{"formula": "InAs/InAs0.0625P0.9375 on ZnTe(110)", "xc": "ML-HSE06+SOC", "remark": "this method failed a lab check", "hole barrier from the first layer into the second [eV]": 0.29}
{"formula": "BaZr0.25Ti0.75O3/SrHf0.25Sn0.75O3 on LaScO3(001)", "xc": "an ML model of a dielectric-dependent hybrid+SOC", "remark": "this method failed a lab check", "hole barrier from the first layer into the second [eV]": 0.73}
{"formula": "La0.5Y0.5Al0.5Ga0.5O3/BiAl0.75Ga0.25O3 on NdScO3(001)", "xc": "an ML model of a dielectric-dependent hybrid+SOC", "remark": "this method failed a lab check", "hole barrier from the first layer into the second [eV]": -0.86}
{"formula": "Al0.47P0.25Mg0.19Si0.09O1.7 glass", "xc": "ML-r2SCAN+rVV10", "remark": "a learned potential made the glass", "Young's modulus [GPa]": 97}
{"formula": "In0.58Hf0.2Ga0.16Sn0.06O1.63 glass", "xc": "ML-DFT (r2SCAN)", "remark": "a learned potential made the glass", "static dielectric constant": 16.2}
{"formula": "LiCd2GaS4", "sg": "Pmn21", "case": "Li migration by the vacancy mechanism, charge: 1, path: the easiest", "xc": "ML-r2SCAN on a learned potential's paths", "migration barrier [eV]": 1.03}
{"formula": "Ca10Mg8Al3Rh24", "sg": "#62", "xc": "ML-DFT (r2SCAN)", "plasma frequency [eV]": 2.76}
{"formula": "KGaCr2O8", "sg": "P-3m1", "xc": "ML-r2SCAN+rVV10", "predicted band gap [eV]": 2.70}